# Learned estimates of DFT results for possibly hypothetical materials

the TiSi(001) (Pnma)/Al(111) (Fm-3m) interface, coincidence cell 3 was studied in ML-r2SCAN+rVV10 (remark: this method failed a lab check), where its work of separation equals 2.3 J/m².